Estimates, from a fitted model

Columns: ML-estimated formation enthalpy per atom [eV/atom]; ML-estimated shear modulus G [gigapascals]; ML-estimated CTE [10⁻⁶/K]; ML-estimated Debye temperature Θ_D [K]
BaPdO3 [Pnma, No. 62] -1.71, 31.5, 10.9, 289
CdGeS3 -0.61, 18.1, 9.1, 243
In5Ni -0.12, 23.0, 19.5, 195
Ti2Al3 -0.43, 76, 12.2, 580
Sb2I2SeO -0.59, 11.7, 22.4, 139
Pd4Y5 [Pnma, No. 62] -0.85, 18.7, 14.7, 189
Al4Co3 -0.48, 93, 11.2, 588
Ta2Al -0.24, 99, 7.3, 339
CuH2I2Cl2 -0.48, 6.0, 24.8, 138
YbCoSe3 [Pnma, No. 62] -1.08, 30.2, 13.7, 225
P2Se -0.14, 10.6, 17.1, 209
AuF2 -1.01, 15.7, 16.9, 189
Cs3GdCl6 -2.45, 7.5, 28.6, 148
In3Si 0.01, 11.6, 23.4, 161
Li3AlBr6 -1.70, 9.0, 41.1, 187
Cs4GeS4 -1.29, 7.0, 28.4, 140
MgTm2O4 -3.68, 73, 9.0, 441
Na2La2Re2O11 -2.46, 35.7, 14.2, 327
EuSbO3 -2.53, 40.7, 10.2, 317
HoAs5O14 -1.79, 36.5, 8.7, 385
AlIr2 -0.55, 103, 8.6, 321
SmMn5 -0.10, 48.7, 19.0, 318
Sn2Bi6Te9Pt4S12 -0.35, 19.3, 14.3, 176
ScGe4 -0.37, 54, 14.5, 369